Properties predicted by machine learning for real and hypothetical materials (not simulated directly):

| Formula | Space group | Theory | Unscreened plasma energy of free electrons [eV] |
|---|---|---|---|
| Th-Co compound ThCo2 | No. 227 | ML-r2SCAN | 3.8 |
| titanium gallium carbide Ti5Ga2C3 | No. 166 | ML-r2SCAN | 3.7 |
| Ta3NbZn2Pd4Rh6 | No. 119 | ML-r2SCAN | 3.1 |
| CrGe2Ni | I-4m2 | ML-r2SCAN | 3.3 |
| LaIrGeO | No. 129 | ML-r2SCAN | 2.4 |
| WClPt6 | No. 123 | ML-r2SCAN | 3.4 |
| calcium palladium copper silicide CaPdCu2Si2 | No. 164 | ML-r2SCAN | 6.0 |
| La3Ta3ScSe8 | R-3m | ML-r2SCAN+rVV10 | 2.4 |
| Ca-La compound Ca5La4 | No. 12 | ML-r2SCAN | 1.7 |
| InSb2Te | No. 164 | ML-r2SCAN | 1.8 |
| TaZrCrMn | P4mm | ML-r2SCAN | 4.6 |
| Nb-Ir compound Nb8Ir | No. 139 | ML-r2SCAN | 5.9 |
| Ti4Ga7Cu4Sn | C2 | ML-r2SCAN | 3.1 |
| lanthanum platinum gallium germanide LaPtGa2Ge | No. 51 | ML-r2SCAN | 3.9 |
| La5Ag2Zn | I4/mcm | ML-r2SCAN | 2.2 |
| Mg-Zr-Sn compound Mg14ZrSn | No. 187 | ML-r2SCAN | 3.7 |
| Hf-Ni-Zn compound Hf3Ni3Zn2 | No. 193 | ML-r2SCAN | 3.3 |
| Fe-Co-Ni compound Fe14CoNi | No. 65 | ML-r2SCAN | 5.9 |
| La6TiIn2Cu3Au4 | No. 225 | ML-r2SCAN | 2.2 |
| Pd6Sn2B | P-62m | ML-r2SCAN | 5.1 |
| barium calcium nickel germanide Ba3Ca7Ni2Ge4 | No. 13 | ML-r2SCAN | 1.1 |
| Be3Cu4SiPd2Pt14 | Pm | ML-r2SCAN | 4.3 |
| europium nickel phosphide EuNi4P2 | No. 166 | ML-r2SCAN | 3.8 |
| La-Ca-Mg compound LaCa6Mg6 | No. 71 | ML-r2SCAN | 3.1 |